(100) NiSi2O5 surface (Pbcm, orthorhombic) by ML-r²SCAN+U → predicted gap at face 2.96 eV
(100) Ga4SbAs3 surface (P-43m, cubic) by ML-r²SCAN+rVV10 → predicted gap at face 0.44 eV
(111) Ca2DyNbO6 surface (Fm-3m, cubic) by ML-r2SCAN (remark: 4f levels left out) → predicted gap at face 2.68 eV
(11-20) MgHgO2 surface (R-3m, rhombohedral) by ML-r2SCAN → predicted gap at face 2.18 eV
(10-1) Ir2Al2S5 surface (P-1, triclinic) by ML-r²SCAN+U → predicted gap at face 0.56 eV
(010) KBi2Br7 surface (P-1, triclinic) by ML-r²SCAN+rVV10 → predicted gap at face 3.17 eV
(061) Ti3O3N2 surface (Cmcm, orthorhombic) by ML-r2SCAN → predicted gap at face 1.78 eV
beta-BBO (BBO), (11-20) surface by ML-r2SCAN → predicted gap at face 4.48 eV